Estimates for ideal, clean interfaces

Task: estimate the surrogate r²SCAN+rVV10 result for CsCl(100) grown on ZnAl2O4(100).
Answer: interfacial work of separation 1.24 J m-2

Task: estimate the surrogate r²SCAN+rVV10 result for Co3O4(110) grown on SiGe(110).
Answer: interfacial work of separation 2.74 J m-2

Task: estimate the surrogate r²SCAN+rVV10 result for NbB2(0001) grown on BaMg2As2(0001) (remark: this method failed a lab check: work of separation).
Answer: interfacial work of separation 2.13 J m-2

Q: What does surrogate r²SCAN+rVV10 give for BiInO3(100) grown on cubic CdS(110)?
A: The interfacial work of separation is 1.01 J m-2.